Wherever a method is named below, the value is a machine-learned estimate of what it would give, not a calculation or measurement. Some random noise has been added.

The table lists the ML-estimated hybrid DFT (HSE06) interstitial-to-cluster binding energy for the B_i defect bound to the dopant-decorated vacancy B2V in diamond-cubic germanium (remark: all defects neutral) as 4.9 eV.
Estimated binding energy (positive if they attract) (between neutral defects) for Ag on Si's site next to Cl on Si's site in diamond cubic Si (Fd-3m) (ML-estimated hybrid DFT (HSE06)): 2.6 eV.
When a pair made of N at an interstitial site and Pt at an interstitial site (N_i–Pt_i) in diamond cubic Si is treated with ML-estimated hybrid DFT (HSE06), the pairing energy (positive means attraction) for neutral pair from neutral constituents is about 1.9 eV.
[ML-estimated hybrid DFT (HSE06)] The pairing energy (energy released on pairing) for neutral defects for substitutional Y adjacent to substitutional Zn in Ge is 1.48 eV.
The E<sub>bind</sub> (energy cost of separating the pair) for neutral defects obtained with ML-estimated hybrid DFT (HSE06) for Ag in an interstitial position next to Ni on a lattice site in diamond-cubic Ge (Fd-3m, No. 227) is 1.6 eV.
As for a complex of one vacancy and three Bi and one Sb on adjoining lattice sites in diamond cubic elemental silicon (Fd-3m, No. 227) (remark: all defects neutral), the total cluster binding energy with ML-estimated hybrid DFT (HSE06) comes out at 6.8 eV.
For the defect in diamond-cubic Ge (Fd-3m) made by adding one H atom in an interstitial position to the vacancy-centred InV cluster, the ML-estimated hybrid DFT (HSE06) sequential binding energy (energy with which the preformed neutral cluster holds one further neutral interstitial) is 1.7 eV.
The binding energy (positive if they attract) (between neutral defects) obtained with ML-estimated hybrid DFT (HSE06) for a N–In defect pair (NGe–InSi) in zinc-blende Si0.5Ge0.5 (F-43m, No. 216, long-range-ordered alloy) is 2.36 eV.
Entry for a single InSi3V defect in diamond-cubic Ge (Fd3̄m, cubic) (remark: all defects neutral): ML-estimated hybrid DFT (HSE06) total cluster binding energy = 1.1 eV.
The ML-estimated hybrid DFT (HSE06) E_bind (neutral defects, positive = bound) for substitutional Sb on the Si site next to an interstitial Ta atom in zinc-blende Si0.5Ge0.5 (ordered alloy) is -0.2 eV.
